Estimates, from a fitted model

# ML-estimated elastic constant C12 [gigapascals]; ML-estimated highest phonon frequency [THz]
AuNbW: 190 6.83
Zn0.1Hg0.9 intermetallic: 33 3.77
potassium barium bromide (KBaBr3): 10 4.75
Fe0.05Ir0.95: 230 6.39
thallium arsenide (TlAs): 38 5.25
AgHg2I3: 15 5.10
Mn0.98Mg0.0085Zn0.0015Ca0.01CO3: 90 43.0
VTaW intermetallic: 180 8.94
niobium titanium carbide (Nb0.7Ti0.3C0.98): 130 19.7
Tm0.96S0.8In0.2 (No. 225): 34 8.52
P2MoS7: 18 19.6
LuIr2B2N: 190 32.3
Tm0.75Ho0.25: 30 4.02
CaTaPt3: 110 7.07
beryllium phosphide (BeP2): 48 19.8
Au0.72Ni0.28 (Fm-3m): 160 5.94
TaNbMo intermetallic: 160 8.06
Li6OF4: 38 15.7
europium silicide (EuSi10) (No. 204): 49 14.4
Sm3Si4B10W29: 170 17.9
Ti0.86W0.14 intermetallic: 100 8.30
Sm2.5Mg2.5Co0.93 intermetallic: 29 7.47
FeBRh2 (No. 225): 190 14.4
LaCu (Pm-3m): 41 3.44
Be9Nb4 intermetallic: 65 21.8
beryllium tin oxide (Be2SnO4): 130 28.6
HfMn3Pd3 intermetallic: 110 7.43
yttrium osmium oxide (Y2Os2O7): 150 21.3
SiBrF: 6.3 20.2
BeAlFe (Fm-3m): 70 16.7
DyTl3: 46 3.64
Sm1.98Se0.02Ni1.93Cd: 57 5.94